Machine-learning estimates, not calculations

{"formula": "tetragonal BaTe3 (100) covered by cubic Fe (110)", "xc": "surrogate r²SCAN+rVV10", "remark": "this method failed a lab check: work of separation", "ideal work of separation (W_sep) [J m-2]": 2}
{"formula": "Y (0001) coating on fluorite-structured ThO2 (110)", "xc": "surrogate r²SCAN+rVV10", "remark": "this method failed a lab check: a work of adhesion's change between two substrates", "separation work [J m-2]": 1.61}
{"formula": "Pnma SrRuO3(010) on P-31m SrSb2O6(10-12)", "xc": "surrogate r²SCAN+rVV10", "remark": "this method failed a lab check: work of separation", "ideal work of separation (W_sep) [J m-2]": 1.82}
{"formula": "monoclinic TaTe2 (20-1) covered by tetragonal Ir3Si (110)", "xc": "surrogate r²SCAN+rVV10", "ideal work of separation (W_sep) [J m-2]": 1.82}
{"formula": "tetragonal SnF4 (001) covered by cubic NbRuSb (100)", "xc": "surrogate r²SCAN+rVV10", "ideal work of separation (W_sep) [J m-2]": 1.4}
{"formula": "trigonal BaMg2P2 (10-11) covered by bcc Na (100)", "xc": "surrogate r²SCAN+rVV10", "remark": "this method failed a lab check: work of separation", "ideal work of separation (W_sep) [J m-2]": 0.47}
{"formula": "hexagonal PrBr3 (10-10) covered by rutile RuO2 (100)", "xc": "surrogate r²SCAN+rVV10", "remark": "this method failed a lab check: work of separation", "ideal work of separation (W_sep) [J m-2]": 0.74}
{"formula": "tetragonal TiAl (001) covered by fcc Au (111)", "xc": "surrogate r²SCAN+rVV10", "ideal work of separation (W_sep) [J m-2]": 4.03}
{"formula": "I4/mmm ZrH2(101) on C2/m Ga4GeO8(20-1)", "xc": "surrogate r²SCAN+rVV10", "remark": "this method failed a lab check: work of separation", "ideal work of separation (W_sep) [J m-2]": 1.13}
{"formula": "orthorhombic Sr2In2O5 (100) covered by fcc Pb (110)", "xc": "surrogate r²SCAN+rVV10", "remark": "this method failed a lab check: work of separation", "ideal work of separation (W_sep) [J m-2]": 2}
{"formula": "Pnma NdGaO3(100) on Pnma GdScO3(100)", "xc": "surrogate r²SCAN+rVV10", "ideal work of separation (W_sep) [J m-2]": 3.21}
{"formula": "tetragonal Ti2N (210) covered by hexagonal TiB2 (10-11)", "xc": "surrogate r²SCAN+rVV10", "ideal work of separation (W_sep) [J m-2]": 4.1}
{"formula": "TaN (10-10) [P-6m2] covered by α-Al (110)", "xc": "surrogate r²SCAN+rVV10", "ideal work of separation (W_sep) [J m-2]": 2.25}
{"formula": "Cmcm ScSi(111) on Pm-3m LuMg(110)", "xc": "surrogate r²SCAN+rVV10", "ideal work of separation (W_sep) [J m-2]": 2.14}
{"formula": "hexagonal TaB2 (10-11) covered by rhombohedral LiPb (01-12)", "xc": "surrogate r²SCAN+rVV10", "ideal work of separation (W_sep) [J m-2]": 1.48}
{"formula": "trigonal Ag2F (01-11) covered by L21 Co2FeAl (111)", "xc": "surrogate r²SCAN+rVV10", "ideal work of separation (W_sep) [J m-2]": 2.29}
{"formula": "Na (110) coating on rutile-structured ZnF2 (100)", "xc": "surrogate r²SCAN+rVV10", "remark": "this method has passed no lab check, and failed one on pairs that react", "separation work [J m-2]": 1.13}
{"formula": "hexagonal C (0001) covered by cubic Mo3Ge (100)", "xc": "surrogate r²SCAN+rVV10", "ideal work of separation (W_sep) [J m-2]": 1.04}
{"formula": "cubic YZn (100) covered by tetragonal InBi (001)", "xc": "surrogate r²SCAN+rVV10", "ideal work of separation (W_sep) [J m-2]": 1.85}
{"formula": "Pmmn Cu3Al(100) on I-42d MgGeP2(101)", "xc": "surrogate r²SCAN+rVV10", "remark": "this method failed a lab check: work of separation", "ideal work of separation (W_sep) [J m-2]": 1.5}
{"formula": "hexagonal Ho (0001) covered by cubic ThN (100)", "xc": "surrogate r²SCAN+rVV10", "ideal work of separation (W_sep) [J m-2]": 2.33}
{"formula": "Pm-3m ScAl3(100) on Fm-3m KH(100)", "xc": "surrogate r²SCAN+rVV10", "remark": "this method failed a lab check: work of separation", "ideal work of separation (W_sep) [J m-2]": 0.64}
{"formula": "cubic AgCl (110) covered by rhombohedral AlF3 (10-14)", "xc": "surrogate r²SCAN+rVV10", "ideal work of separation (W_sep) [J m-2]": 0.63}
{"formula": "cubic Mg2Ge (110) covered by cubic ThN (111)", "xc": "surrogate r²SCAN+rVV10", "remark": "this method failed a lab check: work of separation", "ideal work of separation (W_sep) [J m-2]": 1.87}
{"formula": "α-Al (110) covered by orthorhombic perovskite SrRuO3 (010)", "xc": "surrogate r²SCAN+rVV10", "ideal work of separation (W_sep) [J m-2]": 3.21}
{"formula": "orthorhombic RuSb2 (010) covered by perovskite Ti3AlN (111)", "xc": "surrogate r²SCAN+rVV10", "remark": "this method failed a lab check: work of separation", "ideal work of separation (W_sep) [J m-2]": 2.64}
{"formula": "hexagonal TaSi2 (0001) covered by tetragonal WSi2 (101)", "xc": "surrogate r²SCAN+rVV10", "ideal work of separation (W_sep) [J m-2]": 3.31}
{"formula": "antiperovskite Na3OCl (100) covered by trigonal Sb2Te (0001)", "xc": "surrogate r²SCAN+rVV10", "remark": "this method failed a lab check: work of separation", "ideal work of separation (W_sep) [J m-2]": 0.42}
{"formula": "cubic Nb3Pt (110) covered by tetragonal Ta3B2 (110)", "xc": "surrogate r²SCAN+rVV10", "ideal work of separation (W_sep) [J m-2]": 5.38}
{"formula": "tetragonal InBi (001) covered by hcp Tl (10-10)", "xc": "surrogate r²SCAN+rVV10", "ideal work of separation (W_sep) [J m-2]": 0.6}
{"formula": "I-43d Bi4Si3O12(110) on F-43m InAs(110)", "xc": "surrogate r²SCAN+rVV10", "ideal work of separation (W_sep) [J m-2]": 0.46}
{"formula": "P63/mmc Tc(0001) on F-43m ZnS(100)", "xc": "surrogate r²SCAN+rVV10", "remark": "this method failed a lab check: work of separation", "ideal work of separation (W_sep) [J m-2]": 2.25}